Estimates from a network trained on simulations for known or invented materials (not first-principles results).

an ML model of a learned potential run on amorphous Ge10Ga7Te74Se9 finished: dens. = 5.37 g/cm^3